Estimated by a model fitted to DFT

estimated HSE06 hybrid DFT gives the (Liᵢ + Fᵢ) complex in wurtzite gallium(III) nitride (P6₃mc) a pair binding energy for (Fᵢ–Liᵢ)⁺² formed from Fᵢ⁺¹ + Liᵢ⁺¹ (> 0 is attractive) of 0.01 eV. estimated HSE06 hybrid DFT gives the (Si_In + S_O) complex in bixbyite indium(III) oxide a pair binding energy for EF at midgap (> 0 is attractive) of 0.49 eV. ML-predicted HSE06 hybrid DFT predicts that the (Sb_Mg + F_O) complex in rock-salt magnesia has a pair binding energy for (F_O–Sb_Mg)⁺² formed from F_O⁺¹ + Sb_Mg⁺¹ (> 0 is attractive) of -0.11 eV. ML-estimated HSE06 hybrid DFT gives the (P_O + Ca_Ga) complex in beta-gallium(III) oxide (C2/m) (remark: shallow levels aren't counted) a (+4/+2) defect level above the top of the valence band of 1.81 eV. ML-predicted HSE06 hybrid DFT gives Cd on Zn's site next to Fe on Ga's site in InGaZnO4 (P2/m) (an ordered alloy) a pair binding energy for neutral defects (> 0 is attractive) of 0.03 eV. estimated HSE06 hybrid DFT predicts that the (Crᵢ + Sb_B) complex in BN (boron nitride) (F-43m) has a pair binding energy for (Sb_B–Crᵢ)⁺⁴ formed from Sb_B⁺² + Crᵢ⁺² (> 0 is attractive) of -2.28 eV. estimated r2SCAN meta-GGA predicts that ruthenium diffusing interstitially in wurtzite zinc(II) oxide (P6₃mc) (2+ charge state) has a migration barrier of 1.56 eV. surrogate r2SCAN meta-GGA predicts that cobalt diffusing interstitially in rhombohedral lithium tantalate (R3c) (3+ charge state) has a migration barrier of 2.26 eV. ML-HSE06 hybrid DFT gives the (Sc_Hf + La_Zr) complex in ordered Hf₀.₅Zr₀.₅O₂ (Pc) (ordered mixed crystal) a pair binding energy for (La_Zr–Sc_Hf)⁺¹ formed from La_Zr⁺¹ + Sc_Hf⁰ (> 0 is attractive) of 1.1 eV. ML-estimated HSE06 hybrid DFT predicts that a vacancy of P next to interstitial O in zinc-blende InP (F-43m) (remark: shallow levels aren't counted) has a (+3/+1) defect level above the top of the valence band of 0.06 eV. surrogate HSE06 hybrid DFT predicts that Hf on Zr's site next to interstitial C in monoclinic ZrO2 (P21/c) (remark: shallow levels aren't counted) has a (0/-1) defect level above the top of the valence band of 3.56 eV. ML-estimated r2SCAN meta-GGA predicts that zinc-vacancy-assisted migration of zinc-site tin in zinc-blende ZnS (F-43m) (2- charge state) has a migration barrier of 1.56 eV.